Estimates from a network trained on simulations for real and hypothetical materials (not calculations)

When W in Al at 450 K is calculated with ML-DFT-r2SCAN, the GB segregation free energy is -0.36 eV. When a solid solution of tellurium in aluminum at a temperature of 400 K is calculated with ML-DFT-r2SCAN, the GB segregation free energy is -1.10 eV. We ran ML-DFT-r2SCAN on Co in hcp Co at 600 K and found that its GB segregation free energy is -0.10 eV. We ran ML-DFT-r2SCAN on Zn in Ag at 500 K and found that its GB segregation free energy is -0.14 eV. We ran ML-DFT-r2SCAN on Tc in hcp Co at 650 K and found that its GB segregation free energy is -0.22 eV. When a solid solution of tin in copper at a temperature of 800 K is calculated with ML-DFT-r2SCAN, the GB segregation free energy is -0.60 eV. We ran ML-DFT-r2SCAN on O in Co at 700 K and found that its GB segregation free energy is -1.01 eV. We ran ML-DFT-r2SCAN on a solid solution of mercury in palladium at a temperature of 900 K and found that its GB segregation free energy is -0.21 eV. When a solid solution of barium in titanium at a temperature of 550 K is calculated with ML-DFT-r2SCAN, the GB segregation free energy is -0.62 eV. When Br in Cu at 900 K is calculated with ML-DFT-r2SCAN, the GB segregation free energy is -1.09 eV. We ran ML-DFT-r2SCAN on Re in Ti at 600 K and found that its GB segregation free energy is -0.44 eV. We ran ML-DFT-r2SCAN on a solid solution of phosphorus in rhodium at a temperature of 700 K and found that its GB segregation free energy is -1.46 eV. When B in Ni at 600 K is calculated with ML-DFT-r2SCAN, the GB segregation free energy is -1.62 eV. We ran ML-DFT-r2SCAN on Y in Ru at 600 K and found that its GB segregation free energy is -1.12 eV. We ran ML-DFT-r2SCAN on a solid solution of bismuth in silver at a temperature of 550 K and found that its GB segregation free energy is -0.33 eV. We ran ML-DFT-r2SCAN on a solid solution of tantalum in tungsten at a temperature of 850 K and found that its GB segregation free energy is -0.19 eV. When a solid solution of rhenium in aluminum at a temperature of 400 K is calculated with ML-DFT-r2SCAN, the GB segregation free energy is -0.31 eV. When Ge solute in hcp Co at 800 K is calculated with ML-DFT-r2SCAN, the GB segregation free energy is -0.28 eV. When a solid solution of aluminum in ruthenium at a temperature of 700 K is calculated with ML-DFT-r2SCAN, the GB segregation free energy is -0.36 eV. When O in W at 750 K is calculated with ML-DFT-r2SCAN, the GB segregation free energy is -3.14 eV. We ran ML-DFT-r2SCAN on Bi in Ni at 400 K and found that its GB segregation free energy is -1.16 eV. We ran ML-DFT-r2SCAN on H in Al at 500 K and found that its GB segregation free energy is -0.20 eV. We ran ML-DFT-r2SCAN on a solid solution of technetium in nickel at a temperature of 500 K and found that its GB segregation free energy is -0.22 eV. When Li in W at 600 K is calculated with ML-DFT-r2SCAN, the GB segregation free energy is -0.83 eV.